# Neural-network predictions for materials that may not exist

formula, space group, functional, result
Ca3AlTe, Pm-3m, ML-r2SCAN meta-GGA, optical absorption per unit volume of a small spherical particle in water between 400 and 700 nm 19.4 μm²/μm³
As2GaGeIn, "Imm2, no. 44", ML-r²SCAN+rVV10, electron effective mass me* along the c direction 0.078 m₀